We used a machine-learned model to estimate what the named method would give for every value below; these are not calculations or measurements. Some random noise has been added.

This section concerns the interface between Ni(001) and Pd-terminated PdCoO$_{2}$(0001) containing 2.1e14 atoms/cm² of hydrogen (remark: not checked against measurements), whose relaxed work of separation (cost per unit area of detaching the film, with the impurity on the more favourable face) in ML-r2SCAN is about 4.24 J m-2.
ML-r2SCAN predicts the interfacial work of separation for RuAl(110) on MoC(10-10) with 10.9 atoms/nm² of boron trapped beneath the film (remark: not checked against measurements) to be 3.3 J m-2.
The relaxed work of separation (impurity left on the energetically preferred surface) that ML-r2SCAN+rVV10 assigns to NiAl(110) deposited over 3.0 atoms/nm² of fluorine on V$_{2}$C(111) (remark: this method has passed no lab check, and failed one on pairs that react) is about 1.62 J m-2.
The ML-r2SCAN prediction for the interfacial work of separation (both surfaces relaxed, impurity retained by the one that binds it more strongly) of Sn(100) on VC(110) with boron impurities at 4.1e14 cm⁻² between them (remark: not checked against measurements) is about 0.57 J m-2.
